# Properties predicted by machine learning for possibly hypothetical materials

| Crystal | Space group | Theory | Daylight through a 10 nm film [%] |
|---|---|---|---|
| Ga6CoCa2 | P-3m1, trigonal | ML-r²SCAN | 20.7 |